Task: estimate the ML-r²SCAN result for Cr₂CoB₂ in No. 127.
Answer: mean vibrational frequency 391 cm⁻¹